Machine-learning estimates, not calculations

4H-SiC, nearest-neighbour pair of an interstitial C atom and Sn on the C sublattice; ML-estimated HSE06 (remark: shallow levels aren't counted); charge transition level (+3/+2) below the conduction band minimum 2.9 eV
SnO2 in P42/mnm, +1 state of interstitial Ga, rutile; ML-HSE06; migration barrier 0.48 eV
sapphire (Al2O3), substitutional B on the Al site and the Be_Al substitutional defect on neighbouring sites; surrogate HSE06; binding energy (positive if they attract) (B_Al(0) + Be_Al(0) → B_Al–Be_Al(0)) 0.67 eV
h-BN, Be on B's site next to interstitial F; estimated HSE06 (remark: shallow levels aren't counted); E(0/-2) − E_VBM 2.7 eV
zircon-type HfSiO4, interstitial Be directly beside an interstitial C atom; ML-estimated HSE06 (remark: shallow levels aren't counted); ε(0/-2) referenced to the valence band edge 6.13 eV
alpha-GaN, F on N's site next to W on Ga's site; estimated HSE06; binding energy of the +5 complex -2.74 eV
alpha-quartz SiO2 in P3221, substitutional Be on the Si site in the first coordination shell of the Ag_Si substitutional defect; ML-HSE06; binding energy (positive if they attract) (Fermi level at mid-gap) -0.37 eV
bixbyite In2O3, complex of sulfur at an oxygen site and the oxygen vacancy; ML-predicted HSE06; charge-conserving binding energy for S_O(+2) + v_O(+2) → S_O–v_O(+4) -0.64 eV
zinc-blende SiGe, Al_Si-V_Ge complex, an ordered alloy; ML-predicted HSE06 (remark: shallow levels aren't counted); -1/-2 level relative to the VBM 0.85 eV
monoclinic ZrO2, single C atom replacing Zr and the N_i defect on neighbouring sites; estimated HSE06; energy lowering upon pairing, C_Zr(0) + N_i(-1) → C_Zr–N_i(-1) 1.93 eV
zinc-blende GaAs in F-43m, Al_Ga-Sr_Ga complex; ML-HSE06 (remark: shallow levels aren't counted); ε(+1/0) above the valence band maximum 0.03 eV
monoclinic HfO2, Ag_Hf-Na_Hf complex; surrogate HSE06 (remark: shallow levels aren't counted); distance of the -1/-2 level below the conduction band 4.64 eV
germanium, O on the Ge sublattice immediately neighbouring the Hf_Ge substitutional defect; ML-estimated HSE06; E_B (neutral) 1.45 eV
diamond cubic Si in Fd-3m, Se occupying one Si site as a nearest neighbour of one Cr atom in an interstitial position; ML-predicted HSE06 (remark: shallow levels aren't counted); ε(+1/0) − E_V 1.03 eV
wurtzite AlN in P63mc, complex of a single Y atom replacing Al and substitutional Mn on the Al site at nearest-neighbour separation; estimated HSE06; binding energy of the neutral pair 0.21 eV
monoclinic Ga2O3, Ga_O-V_O complex; estimated HSE06 (remark: shallow levels aren't counted); ε(+1/0) above the valence band maximum 3.21 eV